Surrogate-model predictions

Within ML-DFT-HSE06, Ge on Si's site next to Zr on Si's site in beta-Si3N4 (P63/m) is found to have an E_b (energy released on pairing) for (Ge(Si)-Zr(Si))[-2] formed from Ge(Si)[-2] + Zr(Si)[0] of 0.65 eV.
Within estimated DFT-HSE06, chromium at an interstitial site next to a carbon-for-phosphorus substitution (Cr(i)–C(P)) in indium phosphide InP is found to have an E_b (energy released on pairing) for (C(P)-Cr(i))[0] formed from C(P)[-1] + Cr(i)[+1] of 0.66 eV.
Within ML-estimated DFT-HSE06, a complex of a B dopant on a Zn site and a Ti dopant on a Zn site in ZnSe is found to have an E_b (energy released on pairing) for (B(Zn)-Ti(Zn))[+1] formed from B(Zn)[+1] + Ti(Zn)[0] of 0.26 eV.
B on Si's site next to F on N's site in Si2N2O (Cmc21) was studied in ML-estimated DFT-HSE06, where its E_b (energy released on pairing) for neutral pair from neutral constituents equals 3.92 eV.
A substitutional tin atom next to a substitutional gallium atom (Sn(C)–Ga(C)) in diamond (C) was studied in surrogate DFT-HSE06, where its E_b (energy released on pairing) for (Ga(C)-Sn(C))[0] formed from Ga(C)[0] + Sn(C)[0] equals 0.13 eV.
Within ML-predicted DFT-HSE06, Pd on Ge's site next to S on Si's site in zinc-blende SiGe (F-43m) (an ordered alloy) is found to have an E_b (energy released on pairing) for neutral pair from neutral constituents of 1.79 eV.
A carbon-for-oxygen substitution next to an aluminum-for-lanthanum substitution (C(O)–Al(La)) in hexagonal La2O3 (P-3m1) was studied in ML-DFT-HSE06, where its E_b (energy released on pairing) for (Al(La)-C(O))[0] formed from Al(La)[0] + C(O)[0] equals 1 eV.
Within ML-DFT-HSE06, nitrogen at an interstitial site next to nitrogen at an interstitial site (N(i)–N(i)) in baddeleyite-type HfO2 is found to have an E_b (energy released on pairing) for (N(i)-N(i))[0] formed from N(i)[0] + N(i)[0] of 1.87 eV.
A carbon-for-oxygen substitution next to a carbon-for-oxygen substitution (C(O)–C(O)) in quartz-type GeO2 was studied in ML-DFT-HSE06, where its E_b (energy released on pairing) for (C(O)-C(O))[0] formed from C(O)[0] + C(O)[0] equals 3.61 eV.
Potassium at an interstitial site next to a gallium-for-aluminum substitution (K(i)–Ga(Al)) in α-Al2O3 was studied in ML-DFT-HSE06, where its E_b (energy released on pairing) for Fermi level at the valence band maximum equals -0.06 eV.
Mn on La's site next to W on La's site in rhombohedral LaAlO3 (R-3c) was studied in ML-predicted DFT-HSE06, where its E_b (energy released on pairing) for (Mn(La)-W(La))[+1] formed from Mn(La)[-1] + W(La)[+2] equals 0.78 eV.
Within ML-DFT-HSE06, hydrogen at an interstitial site next to a bromine-for-oxygen substitution (H(i)–Br(O)) in anatase (TiO2) is found to have an E_b (energy released on pairing) for neutral pair from neutral constituents of -0.08 eV.
Sodium at an interstitial site next to hydrogen at an interstitial site (Na(i)–H(i)) in alpha-quartz SiO2 (P3221) was studied in ML-estimated DFT-HSE06, where its E_b (energy released on pairing) for Fermi level in the middle of the gap equals -0.71 eV.
An yttrium-for-zirconium substitution next to an oxygen antisite on the zirconium site (Y(Zr)–O(Zr)) in m-ZrO2 was studied in ML-DFT-HSE06, where its E_b (energy released on pairing) for Fermi level at the host's own trapped hole's level equals 0.53 eV.
Sodium at an interstitial site next to a rhenium-for-molybdenum substitution (Na(i)–Re(Mo)) in molybdenite (MoS2) (P63/mmc) was studied in ML-DFT-HSE06, where its E_b (energy released on pairing) for (Re(Mo)-Na(i))[+1] formed from Re(Mo)[0] + Na(i)[+1] equals -0.1 eV.
Ge on Zn's site next to Li on Zn's site in wurtzite ZnO (P63mc) was studied in estimated DFT-HSE06, where its E_b (energy released on pairing) for Fermi level in the middle of the gap equals 1.1 eV.
Within surrogate DFT-HSE06, a nitrogen-for-oxygen substitution next to a hafnium-for-magnesium substitution (N(O)–Hf(Mg)) in magnesium oxide MgO is found to have an E_b (energy released on pairing) for (Hf(Mg)-N(O))[+1] formed from Hf(Mg)[+2] + N(O)[-1] of 1.79 eV.
An oxygen-for-tellurium substitution next to a sodium-for-cadmium substitution (O(Te)–Na(Cd)) in cadmium telluride CdTe was studied in ML-estimated DFT-HSE06, where its E_b (energy released on pairing) for Fermi level at the valence band maximum equals 0.67 eV.
Within estimated DFT-HSE06, a lithium-for-tin substitution next to a gallium-for-oxygen substitution (Li(Sn)–Ga(O)) in tetragonal rutile SnO2 is found to have an E_b (energy released on pairing) for (Ga(O)-Li(Sn))[+2] formed from Ga(O)[+3] + Li(Sn)[-1] of 6.1 eV.
Within surrogate DFT-HSE06, a silicon-for-oxygen substitution next to a fluorine-for-oxygen substitution (Si(O)–F(O)) in indium gallium zinc oxide InGaZnO4 (P2/m) (alloy in an ordered configuration) is found to have an E_b (energy released on pairing) for (F(O)-Si(O))[+6] formed from F(O)[+1] + Si(O)[+5] of -1.34 eV.
Within surrogate DFT-HSE06, C on the B site next to Zn on the B site in cubic boron nitride is found to have an E_b (energy released on pairing) for (C(B)-Zn(B))[-2] formed from C(B)[-1] + Zn(B)[-1] of 0.17 eV.
Fluorine at an interstitial site next to a germanium-for-gallium substitution (F(i)–Ge(Ga)) in monoclinic Ga2O3 was studied in surrogate DFT-HSE06, where its E_b (energy released on pairing) for (Ge(Ga)-F(i))[+2] formed from Ge(Ga)[+1] + F(i)[+1] equals -0.43 eV.
La on W's site next to Ni on W's site in 2H-WS2 (P63/mmc) was studied in ML-DFT-HSE06, where its E_b (energy released on pairing) for (La(W)-Ni(W))[0] formed from La(W)[0] + Ni(W)[0] equals 0.88 eV.
Within ML-DFT-HSE06, chlorine at an interstitial site next to a carbon interstitial (Cl(i)–C(i)) in 4H-SiC is found to have an E_b (energy released on pairing) for Fermi level at the valence band maximum of 0.18 eV.
Iron at an interstitial site next to a sulfur-for-nitrogen substitution (Fe(i)–S(N)) in gallium nitride GaN was studied in surrogate DFT-HSE06, where its E_b (energy released on pairing) for (S(N)-Fe(i))[+1] formed from S(N)[+1] + Fe(i)[0] equals 0.03 eV.
Within surrogate DFT-HSE06, a titanium-for-zirconium substitution next to an aluminum-for-hafnium substitution (Ti(Zr)–Al(Hf)) in ordered Hf0.5Zr0.5O2 (Pc) (alloy in an ordered configuration) is found to have an E_b (energy released on pairing) for (Al(Hf)-Ti(Zr))[+2] formed from Al(Hf)[+1] + Ti(Zr)[+1] of 0.24 eV.
Potassium at an interstitial site next to a sodium-for-gallium substitution (K(i)–Na(Ga)) in gallium arsenide GaAs was studied in estimated DFT-HSE06, where its E_b (energy released on pairing) for Fermi level at the conduction band minimum equals 0.82 eV.
Interstitial Ni next to interstitial Ni in diamond cubic Si (Fd-3m) was studied in ML-predicted DFT-HSE06, where its E_b (energy released on pairing) for (Ni(i)-Ni(i))[0] formed from Ni(i)[0] + Ni(i)[0] equals 0.12 eV.
Within surrogate DFT-HSE06, a zirconium-for-silicon substitution next to a magnesium-for-hafnium substitution (Zr(Si)–Mg(Hf)) in hafnon (HfSiO4) is found to have an E_b (energy released on pairing) for neutral pair from neutral constituents of 0.65 eV.
Within ML-DFT-HSE06, manganese at an interstitial site next to a phosphorus-for-oxygen substitution (Mn(i)–P(O)) in C-type Y2O3 is found to have an E_b (energy released on pairing) for (P(O)-Mn(i))[-1] formed from P(O)[-1] + Mn(i)[0] of 0.56 eV.
Within surrogate DFT-HSE06, Hf on Ga's site next to O on P's site in zinc-blende GaP (F-43m) is found to have an E_b (energy released on pairing) for Fermi level at the valence band maximum of 0.01 eV.
Within estimated DFT-HSE06, cobalt at an interstitial site next to a rhenium-for-indium substitution (Co(i)–Re(In)) in c-In2O3 is found to have an E_b (energy released on pairing) for Fermi level at the host's own trapped hole's level of -3.69 eV.